Machine-learned estimates follow: all values approximate what the named method would give, and none is a calculation or measurement. Some random noise has been added.

The ML-HSE06 result for the interstitial binding energy (relative to the existing neutral cluster and a distant neutral interstitial, positive if bound) of the Te4V cluster in Si (Fd-3m) after capturing a single H interstitial is 0.2 eV.
The table lists the ML-HSE06 pair dissociation energy (energy needed to split the neutral pair into isolated neutral defects) for SiGe with the O-on-Si substitution sitting right next to Cr at an interstitial site as 2.42 eV.
In ML-HSE06, the interstitial detachment energy (cost of moving the added interstitial far from the cluster, all species neutral) associated with the complex formed when the S interstitial joins a complex of one vacancy and four Be on adjoining lattice sites in Ge (Fd-3m) is 5.7 eV.
Method: ML-HSE06; property: neutral complex binding energy; structure: Ru at an interstitial site and the Cd_Si substitutional defect in adjacent positions in the silicon lattice; value: about 2.0 eV.
Next is Pd at an interstitial site bound to the Sb3V cluster in silicon, where ML-HSE06 puts the neutral-interstitial binding energy at about 2.0 eV.
[ML-HSE06] The interstitial trapping energy (energy before capture minus energy after, neutral charge states throughout) for a single Co interstitial trapped by a dopant-vacancy complex of composition TeV in germanium is 2.9 eV.
The neutral binding energy (referenced to the two isolated neutral defects, positive if pairing is favoured) obtained with ML-HSE06 for an interstitial F atom directly beside C on the Si sublattice in SiGe is 0.3 eV.
The entry for the ZnC3V cluster in silicon (remark: all defects neutral) records the ML-HSE06 overall binding energy as 3.2 eV.
Using ML-HSE06, we find that the pairing energy (isolated neutral defects minus neutral pair, positive if bound) for one vanadium atom in an interstitial position and Ga substituting for Si in adjacent positions in the SiGe, ordered as zinc blende (the real alloy is random) lattice is about 1.5 eV.
If ML-HSE06 is used for Mn occupying one Ge site next to the Be_Si substitutional defect in SiGe, the resulting association energy (energy released on pairing, with all species neutral) is about 0.34 eV.
Note on the 1NN complex of substitutional La on the Si site with Li at an interstitial site in SiGe, ordered as zinc blende (the real alloy is random) (remark: all defects neutral): binding energy with ML-HSE06 is about 1.6 eV.
The predicted stepwise interstitial binding energy for interstitial Mo attached to the dopant-decorated vacancy P3V in Si (Fd-3m) (remark: all defects neutral), using ML-HSE06, is 2.9 eV.
If ML-HSE06 is used for SiGe, ordered as zinc blende (the real alloy is random) containing a vacant Si site and the Ba_Ge substitutional defect as nearest neighbours, the resulting complex binding energy (sum of the two neutral formation energies minus that of the neutral pair) is 2.9 eV.
System: the vacancy-dopant cluster Te4V in Ge with a single Na interstitial attached (remark: all defects neutral); functional: ML-HSE06; stepwise interstitial binding energy: 1.1 eV.
According to ML-HSE06, the binding energy (cost of moving the two defects far apart, all species neutral) for one Pd atom in an interstitial position paired with a single Zn atom replacing Si at nearest-neighbour distance in Si equals 1.9 eV.
Q: What is the ML-HSE06 interstitial-to-cluster binding energy for a cluster of one C substituted next to a vacancy in germanium with the Cr_i defect attached (remark: all defects neutral)? A: about 4.6 eV.
For an interstitial Hf atom attached to a vacancy with four Mg on neighbouring lattice sites in Ge, the interstitial binding energy (relative to the existing neutral cluster and a distant neutral interstitial, positive if bound) at the ML-HSE06 level of theory is 1.7 eV.
Here the binding energy for the Sb-on-Si substitution in the first coordination shell of an interstitial Ti atom in silicon (remark: all defects neutral) is given by ML-HSE06 as 0.2 eV.
